# Properties predicted by machine learning for possibly hypothetical materials

With ML-r²SCAN, we obtain for amorphous Te39Hf38In23 oxide (remark: a learned potential made the glass) a static dielectric constant of 16.7.

Calculations on the orthorhombic CoHf₂LaN₄(001) surface in #63 with ML-r²SCAN yield a surface energy of 1.53 J/m².

With ML-r2SCAN+rVV10 with HSE06 band edges, we obtain for Pt₃Sn(111) on top of HfO₂(1̄11) (baddeleyite structure) an electron barrier of 2.50 eV.

Calculations on the ferroelectric orthorhombic HfO₂(110)/YAlO₃(100) interface with ML-r2SCAN+rVV10 with HSE06 band edges yield a valence offset (film less substrate) of 0.40 eV.

With ML-r²SCAN, we obtain for the rhombohedral Ga₂O(011̄5) surface in #166 a work function of 4.22 eV.

Calculations on monoclinic Pt₆Si₅ in #11 with ML-r²SCAN (remark: without LO-TO splitting) yield a top optical phonon of 467 cm⁻¹.

Calculations on orthorhombic NTh₄ in #64 with ML-r²SCAN (remark: without LO-TO splitting) yield a top optical phonon of 355 cm⁻¹.

With ML-r²SCAN, we obtain for monoclinic P₂Pd in #15 (remark: without LO-TO splitting) a top optical phonon of 479 cm⁻¹.

With ML-HSE, we obtain for monoclinic NbNi₃O₈ in #12 an energy of formation of -1.37 eV per atom.

Calculations on amorphous Sb19Ge81 with ML-r2SCAN+rVV10 (remark: a learned potential made the glass) yield a Young's modulus of 63 GPa.

With ML-r²SCAN, we obtain for orthorhombic La₂OS₂ in #62 (for T = 300 K) an isotopically pure lattice thermal conductivity of 2.95 W/(m K).

Calculations on orthorhombic AsFeS₄ in #31 with ML-r2SCAN+rVV10 yield an energy of formation of -0.21 eV per atom.

Calculations on cubic Lu₂MgTe₄ in #227 with ML-r2SCAN and r2SCAN+rVV10 yield an electronic permittivity of 7.04.

With ML-r²SCAN, we obtain for a neutral In vacancy (V_In) in monoclinic InO₄Ta in #13 (In-rich chemical potentials) a defect formation energy of 9.56 eV.

Calculations on rhombohedral Cs₃I₄K in #166 with ML-r²SCAN yield a bulk modulus of 10.2 GPa.

Calculations on Sb vacancy in LaPtSb in F-43m with ML-r2SCAN with HSE06 band edges (remark: further charges may be stable) yield a transition level above valence band (+1/0) of 0.35 eV.

Calculations on rhombohedral Nb₂SbTe₈Zn₂ in #160 with ML-r2SCAN+rVV10 yield a plasma frequency of 1.21 eV.

With ML-r²SCAN, we obtain for orthorhombic OZr₄ in #64 an energy of formation of -1.19 eV per atom.

With ML-r2SCAN with HSE06 band edges, we obtain for Si on B's site in Y2Sn(BO3)2F2 in I41/amd (in the growth that favours it most) (remark: further charges may be stable) a formation energy with Fermi level in mid gap of 2.61 eV.

Calculations on O-site C (C_O) in monoclinic O₃SiSr in #15 with ML-HSE (remark: further charges may be stable) yield a transition level above valence band (0/-1) of 3.75 eV.

With ML-r2SCAN+rVV10, we obtain for BL TaF₄ (remark: this method failed a lab check) a work of separation of 0.444 J/m².

Calculations on ML PtS₂ contacted by Td-MoTe₂ with ML-r2SCAN+rVV10 yield a unrelaxed work of separation of 0.29 J/m².

Calculations on an InAs/In₀.₃₁₂₅Ga₀.₆₈₇₅P heterostructure, (001) orientation, at the in-plane lattice constant of GaAs with ML-HSE06+SOC (remark: this method failed a lab check) yield an electron barrier from the first layer into the second of 0.86 eV.

With ML-r²SCAN, we obtain for hexagonal Ag₅Al₁₄Sc₂Y₃ in #187 a plasma frequency of 3.18 eV.